Estimated by a model fitted to DFT

## hexagonal Co(10-10) grown on hexagonal MgTe(10-10)
surrogate r2SCAN+rVV10 results
remark: this method failed a lab check: work of separation
interface separation energy: 1.28 J m-2

## hexagonal MnBi(10-10) grown on rhombohedral LaAlO3(10-14)
surrogate r2SCAN+rVV10 results
remark: this method failed a lab check: work of separation
interface separation energy: 0.88 J m-2

## cubic YB12(110) grown on cubic YIr2(110)
surrogate r2SCAN+rVV10 results
interface separation energy: 4.68 J m-2

## tetragonal NbP(101) grown on tetragonal Nb4O5(201)
surrogate r2SCAN+rVV10 results
interface separation energy: 2.3 J m-2

## R-3m LiCoO2(0001) on Pnma Sr2Ge(010)
surrogate r2SCAN+rVV10 results
interface separation energy: 1.1 J m-2

## Fm-3m Cu(100) on Fm-3m YP(100)
surrogate r2SCAN+rVV10 results
interface separation energy: 1.92 J m-2

## zircon-type CaCrO4(110) grown on orthorhombic Al4CO4(110)
surrogate r2SCAN+rVV10 results
interface separation energy: 1.14 J m-2

## cubic Rb2O(111) grown on B3 BeTe(111)B
surrogate r2SCAN+rVV10 results
interface separation energy: 1.21 J m-2

## rhombohedral PdCoO2(01-12) grown on cubic LiZn(110)
surrogate r2SCAN+rVV10 results
interface separation energy: 2.61 J m-2

## hexagonal PbI2(0001) grown on rhombohedral KNdS2(10-11)
surrogate r2SCAN+rVV10 results
interface separation energy: 0.18 J m-2

## Fm-3m Ag(110) on P63/mcm Sc5Ge3(10-11)
surrogate r2SCAN+rVV10 results
interface separation energy: 2.24 J m-2

## Mo5Si3(101) with a Zr(0001) overlayer
surrogate r2SCAN+rVV10 results
remark: this method has passed no lab check, and failed one on pairs that react
work of interfacial separation per unit area: 4.38 J m-2

## tetragonal Mo5Si3(100) grown on orthorhombic CaH2(100)
surrogate r2SCAN+rVV10 results
remark: this method failed a lab check: work of separation
interface separation energy: 2.09 J m-2

## hexagonal Ta3AlC2(0001) grown on NaCl-type NaI(110)
surrogate r2SCAN+rVV10 results
remark: this method failed a lab check: work of separation
interface separation energy: 1.02 J m-2

## P213 PtAl(110) on Cmcm ScGe2(010)
surrogate r2SCAN+rVV10 results
interface separation energy: 3.12 J m-2

## tetragonal MoSi2(101) grown on rock-salt ThGe(100)
surrogate r2SCAN+rVV10 results
interface separation energy: 2.48 J m-2

## 6H SiC(0001)A grown on rhombohedral Ba3Nb2O8(0001)
surrogate r2SCAN+rVV10 results
interface separation energy: 2.28 J m-2

## CsCl-type YbPd(111) grown on tetragonal SnO2(101)
surrogate r2SCAN+rVV10 results
remark: this method failed a lab check: work of separation
interface separation energy: 2.26 J m-2

## cubic Laves phase YRh2(110) grown on face-centered cubic Al(111)
surrogate r2SCAN+rVV10 results
interface separation energy: 3.82 J m-2

## trigonal Nd2O2S(0001) grown on cubic HgF2(111)
surrogate r2SCAN+rVV10 results
interface separation energy: 1.74 J m-2

## R-3c InBO3(10-11) on P3121 GaPO4(10-10)
surrogate r2SCAN+rVV10 results
interface separation energy: 1.61 J m-2

## cubic HfC(100) grown on TiAl3-type NbGa3(112)
surrogate r2SCAN+rVV10 results
interface separation energy: 2.15 J m-2

## stannite-type Cu2CdGeTe4(001) grown on rhombohedral RbSmS2(10-14)
surrogate r2SCAN+rVV10 results
interface separation energy: 0.57 J m-2

## cubic MgPd(111) grown on zinc-blende BN(110)
surrogate r2SCAN+rVV10 results
remark: this method failed a lab check: work of separation
interface separation energy: 1.52 J m-2

## trigonal GaPO4(0001) grown on rhombohedral KLaTe2(0001)
surrogate r2SCAN+rVV10 results
interface separation energy: 0.89 J m-2

## tetragonal BaSrTi2O6(100) [perovskite (110)] grown on tetragonal SnO2(100)
surrogate r2SCAN+rVV10 results
interface separation energy: 1.81 J m-2

## In(101) on WB(112) (α-MoB structure)
surrogate r2SCAN+rVV10 results
remark: this method has passed no lab check, and failed one on pairs that react
work of interfacial separation per unit area: 1.87 J m-2

## rhombohedral KYS2(0001) grown on cubic InP(111)A
surrogate r2SCAN+rVV10 results
interface separation energy: 0.4 J m-2

## P-6m2 WC(10-10) on P21/m Ir4Si5(001)
surrogate r2SCAN+rVV10 results
interface separation energy: 3.67 J m-2

## I4/mmm Gd2BiO2(001) on P4/mmm TiAlN2(001) [rock salt (100)]
surrogate r2SCAN+rVV10 results
interface separation energy: 1.89 J m-2

## cubic Nb3Sn(100) grown on rhombohedral Bi3Se4(0001)
surrogate r2SCAN+rVV10 results
interface separation energy: 2.66 J m-2

## trigonal Ni2In3(10-10) grown on hexagonal CdS(10-10)
surrogate r2SCAN+rVV10 results
remark: this method failed a lab check: work of separation
interface separation energy: 1.12 J m-2